Estimates from a network trained on simulations for known or invented materials (not simulated directly):

Co₂Al₄Si₅O₁₈ in P1, no. 1, at 300 K; ML-r2SCAN+U; isotopically pure lattice thermal conductivity: 7.7 W/(m K)
amorphous SiO2/HfO2 with an oxide layer of 75% W and 25% Mo; ML-r²SCAN (remark: a learned potential made the glass; this method failed a lab check; the HfO2 is largely crystalline); threshold shift: -0.211 V
La₂Br₂I in C2/m, no. 12; ML-r2SCAN+rVV10; mean electron mass: 1.85 m_e
ZrTi₁₅S₃₂ in R-3m, no. 166, (10-14) slab; ML-r²SCAN; ionization energy: 5.97 eV